Output of a DFT surrogate for materials that may not exist (not simulated directly)

[ML-r2SCAN+rVV10 with HSE06 band edges] Pd(001) on CaTiO3(001) (orthorhombic perovskite structure): electron barrier = 0.73 eV
[ML-r2SCAN] Ti2AlC/silicon(001) contact: interface energy = -0.02 J/m²
[ML-r2SCAN+rVV10] Na4Ca2EuSi3C6S9 (space group P-1): mean electron effective mass = 1.10 electron masses
[ML-r2SCAN with HSE06's shift] amorphous Ge13Sb14Te37Se36 (remark: a learned potential made the glass; this method failed a lab check): predicted Tauc gap = 0.95 eV